A machine-learned model estimated all of the following values to approximate the stated functional; they are not calculations or measurements. Some random noise has been added.

The ML-estimated r2SCAN data give the interfacial segregation energy (energy at the preferred interface site, taking the semiconductor interior as zero) for one S atom in place of a host Ge atom in the interfacial region of Ga/Ge(001) (remark: an idealized interface) as -2.73 eV.
Turning to interstitial Hf at the boundary between Si(110) and a film of NiGe (MnP type) (remark: an idealized interface), the ML-estimated r2SCAN bulk-to-interface transfer energy (dopant energy at the best interface site minus that in the semiconductor) amounts to -2.7 eV.
ML-estimated r2SCAN predicts the segregation energy (negative when the best interface site is more stable than a site inside the semiconductor) for the Al-on-Si substitution at the junction of TaNi2 and Si(111) (remark: an idealized interface) to be about -1.1 eV.
The ML-estimated r2SCAN data give the dopant segregation energy (best interface site relative to the semiconductor interior, negative if the interface is preferred) for substitutional Al on the Si site in the interfacial region of Ni3Ge/Si(111) (remark: an idealized interface) as -1.4 eV.
Property: interface segregation energy; system: Ag at an interstitial site at the plane of contact between amorphous Ti0.8B0.2O1.63N0.18 and SiGe(001) (remark: an idealized interface; a learned potential made the glass); ML-estimated r2SCAN value: -1.81 eV.
For reference, the ML-estimated r2SCAN minimum segregation energy (interface minus semiconductor interior, at the most favourable site) for a single C atom replacing Si at the boundary between Si(001) and a film of amorphous SiO1.22N0.52 (remark: an idealized interface; a learned potential made the glass) is -0.9 eV.
Method: ML-estimated r2SCAN; property: best-site segregation energy; structure: Pd at an interstitial site at the Ge(001) face beneath a layer of Sc (remark: an idealized interface); value: -1.82 eV.
Next is substitutional Ge on the Si site at an interface site in the BaSi (relaxed from COD 2311051)/Si(001) stack (remark: an idealized interface), where ML-estimated r2SCAN puts the interfacial dopant segregation energy at -0.4 eV.
